Task: estimate the ML-r²SCAN+rVV10 with HSE06 band edges result for K at the Ba position in rhombohedral ordered BaSe0.5S0.5 in No. 166 (at the defect's most favorable μ limit) (remark: further charges may be stable).
Answer: ΔHf (EF = E_VBM + Eg/2) 0.00 eV

Task: estimate the ML model of the study of a defect (r²SCAN, against HSE06's band edges, with one trapped carrier's self-interaction removed) result for Cl at the O position in rhombohedral Ta4Tl2O11 in No. 167 (remark: further charges may be stable).
Answer: defect formation energy at mid-gap under the most favorable growth conditions 1.58 eV

Task: estimate the ML-r²SCAN with HSE06 band edges result for Li at the Zn position in monoclinic ZnBa2Si2O7 in No. 15 (at the defect's most favorable μ limit) (remark: further charges may be stable).
Answer: ΔHf (EF = E_VBM + Eg/2) 0.00 eV

Task: estimate the ML-r²SCAN with HSE06 band edges result for Pb on Zr's site in Pb5ZrTe4O15 in Cmm2 (in the growth that favours it most) (remark: further charges may be stable).
Answer: ΔHf (EF = E_VBM + Eg/2) 0.63 eV

Task: estimate the ML-r²SCAN with HSE06 band edges result for O at the P position in tetragonal zinc tetraphosphide in No. 92 (at the defect's most favorable μ limit) (remark: further charges may be stable).
Answer: ΔHf (EF = E_VBM + Eg/2) 1.82 eV

Task: estimate the ML-r²SCAN with HSE06 band edges result for the H interstitial in monoclinic BiY3O3 in No. 12 (at the defect's most favorable μ limit) (remark: further charges may be stable).
Answer: ΔHf (EF = E_VBM + Eg/2) 0.30 eV

Q: What does an ML model of the study of a defect (r²SCAN+rVV10, against HSE06's band edges) give for Cr on Ge's site in GeS2 in P21/c (remark: further charges may be stable)?
A: The defect formation energy at mid-gap under the most favorable growth conditions is 1.50 eV.

Task: estimate the ML-r²SCAN with HSE06 band edges result for Ba on Cs's site in CsTa3O6(SeO3)2 in P-3m1 (in the growth that favours it most) (remark: further charges may be stable).
Answer: ΔHf (EF = E_VBM + Eg/2) -0.01 eV

Task: estimate the ML model of the study of a defect (r²SCAN, against HSE06's band edges) result for Nb at the B position in tetragonal NaB3 in No. 127 (remark: further charges may be stable).
Answer: defect formation energy at mid-gap under the most favorable growth conditions 6.43 eV

Q: What does ML-r²SCAN+rVV10 with HSE06 band edges give for the Co interstitial in tetragonal GdNd3Br3Cl9 in No. 98 (at the defect's most favorable μ limit) (remark: further charges may be stable)?
A: The ΔHf (EF = E_VBM + Eg/2) is 1.29 eV.

Q: What does ML-r²SCAN+rVV10 with HSE06 band edges give for F at the Be position in monoclinic BeHgTe2 in No. 8 (at the defect's most favorable μ limit) (remark: further charges may be stable)?
A: The ΔHf (EF = E_VBM + Eg/2) is 1.12 eV.

Task: estimate the ML-r²SCAN with HSE06 band edges result for the H interstitial in orthorhombic tin dioxide in No. 60 (at the defect's most favorable μ limit) (remark: further charges may be stable).
Answer: ΔHf (EF = E_VBM + Eg/2) -0.76 eV

Q: What does ML-r²SCAN with HSE06 band edges give for Co at the Mo position in monoclinic MoMgS4 in No. 13 (at the defect's most favorable μ limit) (remark: further charges may be stable)?
A: The ΔHf (EF = E_VBM + Eg/2) is 2.36 eV.

Q: What does an ML model of the study of a defect (r²SCAN, against HSE06's band edges) give for Sb on Te's site in BaCdTe2 in I4/mcm (remark: further charges may be stable)?
A: The defect formation energy at mid-gap under the most favorable growth conditions is 0.84 eV.

Task: estimate the ML model of the study of a defect (r²SCAN+rVV10, against HSE06's band edges) result for Bi on Ti's site in TiSi3S3O5 in Pc (remark: further charges may be stable).
Answer: defect formation energy at mid-gap under the most favorable growth conditions 1.96 eV

Q: What does ML-r²SCAN with HSE06 band edges give for Bi on Ti's site in In2Ti2O7 in C2/m (in the growth that favours it most) (remark: further charges may be stable)?
A: The ΔHf (EF = E_VBM + Eg/2) is 1.54 eV.

Q: What does ML-r²SCAN with HSE06 band edges give for Li at the Cd position in tetragonal ordered CdSn0.5Si0.5P2 in No. 82 (at the defect's most favorable μ limit) (remark: further charges may be stable)?
A: The ΔHf (EF = E_VBM + Eg/2) is 0.29 eV.

Q: What does ML-r²SCAN with HSE06 band edges give for Cu at the Ge position in trigonal AlSrGeH in No. 156 (at the defect's most favorable μ limit) (remark: further charges may be stable)?
A: The ΔHf (EF = E_VBM + Eg/2) is 1.43 eV.

Task: estimate the ML-r²SCAN+rVV10 with HSE06 band edges result for Sb at the Te position in cubic BeCd3Te4 in No. 215 (at the defect's most favorable μ limit) (remark: further charges may be stable).
Answer: ΔHf (EF = E_VBM + Eg/2) 0.50 eV

Q: What does ML-r²SCAN with HSE06 band edges give for Y at the Ba position in rhombohedral Ba6SrZrB6O18 in No. 148 (at the defect's most favorable μ limit) (remark: further charges may be stable)?
A: The ΔHf (EF = E_VBM + Eg/2) is -0.42 eV.

Task: estimate the ML-r²SCAN+rVV10 with HSE06 band edges result for Sn at the Bi position in rhombohedral Bi2TeSe2 in No. 166 (at the defect's most favorable μ limit) (remark: further charges may be stable).
Answer: ΔHf (EF = E_VBM + Eg/2) 0.28 eV

Q: What does ML-r²SCAN with HSE06 band edges give for interstitial H in KGdHfO4 in Pbcm (in the growth that favours it most) (remark: further charges may be stable)?
A: The ΔHf (EF = E_VBM + Eg/2) is 0.91 eV.

Task: estimate the ML model of the study of a defect (r²SCAN+rVV10, against HSE06's band edges) result for the H interstitial in rhombohedral In4CdAs4S in No. 160 (remark: further charges may be stable).
Answer: defect formation energy at mid-gap under the most favorable growth conditions 1.25 eV

Q: What does ML-r²SCAN with HSE06 band edges give for Ba at the K position in orthorhombic AlK5O4 in No. 61 (at the defect's most favorable μ limit) (remark: further charges may be stable)?
A: The ΔHf (EF = E_VBM + Eg/2) is -0.38 eV.